ML-r2SCAN+D3 gives amorphous arsenic-antimony-tellurium-selenium (6 at.% As, 33 at.% Sb, 19 at.% Te and 42 at.% Se) (remark: a learned potential made the glass) an estimated electronic gap not counting tail states of 1.3 eV.
ML-hybrid DFT (HSE06) gives amorphous germanium-silicon-selenium (39 at.% Ge, 29 at.% Si and 32 at.% Se) (remark: a learned potential made the glass) an estimated electronic gap not counting tail states of 1.8 eV.
ML-hybrid DFT (HSE06) gives amorphous Ta-Si-La-O (cation ratio Ta:Si:La = 38:38:24) (remark: a learned potential made the glass) an estimated bandgap with tail states of 5.2 eV.
ML-hybrid DFT (HSE06) gives amorphous arsenic-selenium (28 at.% As and 72 at.% Se) (remark: a learned potential made the glass) an estimated electronic gap not counting tail states of 2.2 eV.
ML-DFT (r2SCAN) gives amorphous Si-Al-La-O (cation ratio Si:Al:La = 68:17:15) (remark: a learned potential made the glass) an estimated bandgap with tail states of 4.4 eV.
ML-DFT (r2SCAN) gives amorphous Si-Ta-Mg-O (cation ratio Si:Ta:Mg = 61:30:9) (remark: a learned potential made the glass) an estimated bandgap with tail states of 3.8 eV.
ML-DFT (r2SCAN) predicts that amorphous Si₂₃.₂Y₁₅.₆Sr₁.₂O₃₈.₄N₂₁.₆ (remark: a learned potential made the glass) has an estimated bandgap with tail states of 3.5 eV.
ML-hybrid DFT (HSE06) predicts that amorphous germanium-sulfur (24 at.% Ge and 76 at.% S) (remark: a learned potential made the glass) has an estimated electronic gap not counting tail states of 3.2 eV.
ML-hybrid DFT (HSE06) gives amorphous Si-Mg-Al-Ta-O (cation ratio Si:Mg:Al:Ta = 41:30:15:14) (remark: a learned potential made the glass) an estimated bandgap with tail states of 5.3 eV.
ML-DFT (r2SCAN) gives amorphous As88Mg12 oxynitride with 32% N (remark: a learned potential made the glass) an estimated bandgap with tail states of 2.5 eV.
ML-DFT (r2SCAN) gives amorphous Si51Al49 oxynitride with 28% N (remark: a learned potential made the glass) an estimated bandgap with tail states of 3.6 eV.
ML-DFT (r2SCAN) gives amorphous Si₂₂.₈Al₁₅.₂O₄₉.₇N₁₂.₄ (remark: a learned potential made the glass) an estimated bandgap with tail states of 3.8 eV.
ML-DFT (r2SCAN) gives amorphous (Ga₀.₆Sc₀.₄)₂O₃ (remark: a learned potential made the glass) an estimated bandgap with tail states of 3.6 eV.
ML-r2SCAN+D3 gives amorphous aluminum-germanium-arsenic-sulfur (17 at.% Al, 12 at.% Ge, 28 at.% As and 43 at.% S) (remark: a learned potential made the glass) an estimated electronic gap not counting tail states of 1.9 eV.
ML-hybrid DFT (HSE06) predicts that amorphous Y-Al-Si-O (cation ratio Y:Al:Si = 40:38:22) (remark: a learned potential made the glass) has an estimated bandgap with tail states of 5.5 eV.
ML-hybrid DFT (HSE06) gives amorphous Si₂₇.₆Mg₅.₂Sc₄.₅O₅₃.₉N₈.₈ (remark: a learned potential made the glass) an estimated bandgap with tail states of 4.7 eV.
ML-hybrid DFT (HSE06) predicts that amorphous Si-Al-O (cation ratio Si:Al = 54:46) (remark: a learned potential made the glass) has an estimated bandgap with tail states of 5.8 eV.
ML-hybrid DFT (HSE06) predicts that amorphous Y-La-Si-O (cation ratio Y:La:Si = 50:28:22) (remark: a learned potential made the glass) has an estimated bandgap with tail states of 5.3 eV.
ML-r2SCAN+D3 gives amorphous Ga12Si8Te51S29 (remark: a learned potential made the glass) an estimated electronic gap not counting tail states of 1.1 eV.
ML-hybrid DFT (HSE06) gives amorphous As36Al32Mg32 oxide (remark: a learned potential made the glass) an estimated bandgap with tail states of 4.7 eV.
ML-r2SCAN+D3 predicts that amorphous arsenic-antimony-selenium (11 at.% As, 11 at.% Sb and 78 at.% Se) (remark: a learned potential made the glass) has an estimated electronic gap not counting tail states of 1.3 eV.
ML-hybrid DFT (HSE06) gives amorphous Y51Si43Sc6 oxynitride with 32% N (remark: a learned potential made the glass) an estimated bandgap with tail states of 4.2 eV.
ML-r2SCAN+D3 predicts that amorphous As33Se67 (remark: a learned potential made the glass) has an estimated electronic gap not counting tail states of 1.7 eV.
ML-r2SCAN+D3 predicts that amorphous Ge11Sb5Te84 (remark: a learned potential made the glass) has an estimated electronic gap not counting tail states of 0.9 eV.
ML-hybrid DFT (HSE06) predicts that amorphous Mg41Si35Sc24 oxide (remark: a learned potential made the glass) has an estimated bandgap with tail states of 5.5 eV.
ML-hybrid DFT (HSE06) gives amorphous As65Y27Ti8 oxynitride with 22% N (remark: a learned potential made the glass) an estimated bandgap with tail states of 3.4 eV.
ML-hybrid DFT (HSE06) predicts that amorphous gallium-germanium-arsenic-tellurium-selenium (16 at.% Ga, 28 at.% Ge, 16 at.% As, 34 at.% Te and 6 at.% Se) (remark: a learned potential made the glass) has an estimated electronic gap not counting tail states of 1.5 eV.
ML-r2SCAN+D3 predicts that amorphous germanium-tellurium-sulfur (17 at.% Ge, 22 at.% Te and 61 at.% S) (remark: a learned potential made the glass) has an estimated electronic gap not counting tail states of 1.6 eV.
ML-r2SCAN+D3 predicts that amorphous As59Sb26Se15 (remark: a learned potential made the glass) has an estimated electronic gap not counting tail states of 1.2 eV.
ML-r2SCAN+D3 gives amorphous germanium-silicon-selenium (13 at.% Ge, 16 at.% Si and 71 at.% Se) (remark: a learned potential made the glass) an estimated electronic gap not counting tail states of 1.9 eV.
ML-hybrid DFT (HSE06) gives amorphous Mg-doped SiO₂ (18 cation % Mg) (remark: a learned potential made the glass) an estimated bandgap with tail states of 5.7 eV.
ML-hybrid DFT (HSE06) predicts that amorphous Si-La-Al-O (cation ratio Si:La:Al = 60:30:10) (remark: a learned potential made the glass) has an estimated bandgap with tail states of 5.8 eV.